Approximate values from a learned model for known or invented materials (not first-principles results).

1. rhombohedral ordered Ba₁.₅Ca₁.₅Ag₂Sn₂Rh₂ (space group R3m, #160): ML-r²SCAN ρ(300 K) 67 μΩ·cm
2. FrPaAs2 (space group R-3m), (10-11) surface, from the bulk band edges: ML-r2SCAN+rVV10 ionization potential 3.47 eV
3. ZnAlO(BO3) (space group Pnma), (201) surface: ML-r²SCAN ionization potential 6.45 eV
4. monoclinic Nd₂AgTi₂O (space group C2/m, #12), (001)-oriented surface: ML-r²SCAN workfunction 2.73 eV